Machine-learning estimates (not first-principles results).

| Compound | Method | Remark | Elastic modulus [GPa] |
|---|---|---|---|
| amorphous S67Zr33 oxide | ML-r2SCAN+rVV10 | a learned potential made the glass | 56 |
| melt-quenched amorphous Si$_{0.36}$B$_{0.26}$Al$_{0.24}$Ca$_{0.14}$O$_x$N$_y$ (N/(N+O) = 0.39) | ML-r2SCAN+rVV10 | a learned potential made the glass | 111 |
| melt-quenched amorphous Ta$_{0.78}$Ba$_{0.22}$O$_{2.17}$ | ML-r2SCAN+rVV10 | a learned potential made the glass | 73 |
| a-Mo$_{39}$Nb$_{18}$Ni$_{43}$ | ML-r2SCAN meta-GGA | a learned potential made the glass; the modulus is about 15% above a fully relaxed glass's | 153 |
| amorphous Si93Sr7 oxynitride with 16% N | ML-r2SCAN+rVV10 | a learned potential made the glass | 86 |
| amorphous Zr54Pb30B16 oxide | ML-r2SCAN+rVV10 | a learned potential made the glass | 68 |
| amorphous Na63Si37 oxide | ML-r2SCAN+rVV10 | a learned potential made the glass | 48 |
| melt-quenched amorphous Fe$_{0.8}$H$_{0.2}$ (density 2.692 g/cm³) | ML-r2SCAN+rVV10 | a learned potential made the glass | 234 |
| amorphous La48Ba34Si18 oxide | ML-r2SCAN+rVV10 | a learned potential made the glass | 58 |
| amorphous Zr50Mo33Ni11B6 | ML-r2SCAN meta-GGA | a learned potential made the glass; the modulus is about 15% above a fully relaxed glass's | 93 |
| melt-quenched amorphous Ga$_{0.59}$Zn$_{0.18}$In$_{0.17}$Sn$_{0.06}$O$_{1.44}$ | ML-r2SCAN+rVV10 | a learned potential made the glass | 112 |
| amorphous Si82Fe18 oxynitride with 64% N | ML-r2SCAN+rVV10 | a learned potential made the glass | 179 |
| melt-quenched amorphous Zr$_{0.68}$Ta$_{0.16}$Zn$_{0.16}$O$_{1.92}$ | ML-r2SCAN+rVV10 | a learned potential made the glass | 127 |
| amorphous Si57Cu39P4 oxide | ML-r2SCAN+rVV10 | a learned potential made the glass | 61 |
| amorphous Zn63In19Mg9Ga9 oxide | ML-r2SCAN+rVV10 | a learned potential made the glass | 99 |
| melt-quenched amorphous Sn$_{0.48}$Si$_{0.34}$Al$_{0.18}$O$_{1.91}$ | ML-r2SCAN+rVV10 | a learned potential made the glass | 98 |
| melt-quenched amorphous Ge$_{34}$In$_{26}$Te$_{40}$ | ML-r2SCAN+rVV10 | a learned potential made the glass | 35 |
| a-Fe$_{11}$Si$_{21}$Y$_{14}$Zr$_{54}$ | ML-r2SCAN meta-GGA | a learned potential made the glass; the modulus is about 15% above a fully relaxed glass's | 87 |
| melt-quenched amorphous Al$_{0.53}$Si$_{0.47}$O$_x$N$_y$ (N/(N+O) = 0.85) | ML-r2SCAN+rVV10 | a learned potential made the glass | 233 |
| amorphous Si74B15Ni7Y4 oxynitride with 9% N | ML-r2SCAN+rVV10 | a learned potential made the glass | 70 |
| melt-quenched amorphous Ti$_{0.62}$Sr$_{0.19}$Nb$_{0.11}$Zr$_{0.08}$O$_{1.865}$ | ML-r2SCAN+rVV10 | a learned potential made the glass | 99 |
| amorphous Co78Y22 | ML-r2SCAN meta-GGA | a learned potential made the glass; the modulus is about 15% above a fully relaxed glass's | 95 |
| melt-quenched amorphous Ge$_{15}$Sb$_{32}$Si$_{19}$Te$_{34}$ | ML-r2SCAN+rVV10 | a learned potential made the glass | 29 |
| amorphous Si64B29Ti7 oxynitride with 38% N | ML-r2SCAN+rVV10 | a learned potential made the glass | 107 |
| melt-quenched amorphous Nb$_{0.46}$Ta$_{0.19}$Si$_{0.18}$Ti$_{0.17}$O$_{2.325}$ | ML-r2SCAN+rVV10 | a learned potential made the glass | 75 |
| melt-quenched amorphous Bi$_{17}$S$_{22}$Se$_{52}$Te$_9$ | ML-r2SCAN+rVV10 | a learned potential made the glass | 16 |
| melt-quenched amorphous Zr$_{0.66}$Si$_{0.34}$O$_2$ | ML-r2SCAN+rVV10 | a learned potential made the glass | 108 |
| melt-quenched amorphous Hf$_{0.71}$Al$_{0.29}$O$_x$N$_y$ (N/(N+O) = 0.2) | ML-r2SCAN+rVV10 | a learned potential made the glass | 161 |
| melt-quenched amorphous Si$_{0.53}$N$_{0.47}$ (density 2.981 g/cm³) | ML-r2SCAN+rVV10 | a learned potential made the glass | 235 |
| melt-quenched amorphous Zr$_{0.82}$B$_{0.18}$O$_x$N$_y$ (N/(N+O) = 0.22) | ML-r2SCAN+rVV10 | a learned potential made the glass | 135 |
| amorphous N62H38 at 1.624 g/cm³ | ML-r2SCAN+rVV10 | a learned potential made the glass | 41 |
| a-C$_4$Fe$_{71}$P$_{25}$ | ML-r2SCAN meta-GGA | a learned potential made the glass; the modulus is about 15% above a fully relaxed glass's | 153 |